Ti2Co13Ge3 (P6_3/mmc) / ML-r²SCAN / vibrational contribution to the free energy at 100 K: 33.6 meV atom⁻¹
GeBi3 (R-3m) / ML-r²SCAN+rVV10 / plasma frequency along the direction where it is lowest: 4.49 eV